A fitted model's guesses for materials that may not exist (not calculations):

ML-r²SCAN with HSE06 band edges run on Cu2As/AlGaN2(000-1) Schottky contact (remark: this method failed a lab check) finished: Schottky barrier to the conduction band = 2.82 eV
ML-r²SCAN with HSE06 band edges run on Hf3Ge2/AlN(0001) Schottky contact (remark: this method failed a lab check) finished: Schottky barrier to the conduction band = 2.05 eV
ML-r²SCAN with HSE06 band edges run on MoIr3/3C-SiC(100) Schottky contact (remark: this method failed a lab check) finished: Schottky barrier to the conduction band = 0.76 eV
ML-r²SCAN with HSE06 band edges run on Y5Ge3 on 6H-SiC(0001) (remark: this method failed a lab check) finished: Schottky barrier to the conduction band = 0.83 eV
ML-r²SCAN with HSE06 band edges run on Ta3Sb/c-BN(001) Schottky contact (remark: this method failed a lab check) finished: Schottky barrier to the conduction band = 3.34 eV
ML-r²SCAN with HSE06 band edges run on PtSn4/3C-SiC(100) Schottky contact (remark: this method failed a lab check) finished: Schottky barrier to the conduction band = 0.55 eV
ML-r²SCAN with HSE06 band edges run on WGe2/β-Ga2O3(001) Schottky contact (remark: this method failed a lab check) finished: Schottky barrier to the conduction band = 0.79 eV
ML-r²SCAN with HSE06 band edges run on Rh2Si on AlGaN2(000-1) (remark: this method failed a lab check) finished: Schottky barrier to the conduction band = 2.04 eV
ML-r²SCAN with HSE06 band edges run on Ag3In/InAlAs2(001) Schottky contact (remark: this method failed a lab check) finished: Schottky barrier to the conduction band = 0.71 eV
ML-r²SCAN with HSE06 band edges run on Zr5Ge3/AlGaN2(0001) Schottky contact (remark: this method failed a lab check) finished: Schottky barrier to the conduction band = 0.90 eV
ML-r²SCAN with HSE06 band edges run on Ta2Si/diamond(110) Schottky contact (remark: this method failed a lab check) finished: Schottky barrier to the conduction band = 4.35 eV
ML-r²SCAN with HSE06 band edges run on NbPd3/Si(110) Schottky contact (remark: this method failed a lab check) finished: Schottky barrier to the conduction band = 0.58 eV
ML-r²SCAN with HSE06 band edges run on Zr2Pd/4H-SiC(000-1) Schottky contact (remark: this method failed a lab check) finished: Schottky barrier to the conduction band = 1.21 eV
ML-r²SCAN with HSE06 band edges run on ScGa/O-terminated diamond(111) Schottky contact (remark: this method failed a lab check) finished: Schottky barrier to the conduction band = 3.89 eV
ML-r²SCAN with HSE06 band edges run on Ni2Ga3/4H-SiC(0001) Schottky contact (remark: this method failed a lab check) finished: Schottky barrier to the conduction band = 1.30 eV
ML-r²SCAN with HSE06 band edges run on TaRh3/4H-SiC(0001) Schottky contact (remark: this method failed a lab check) finished: Schottky barrier to the conduction band = 1.72 eV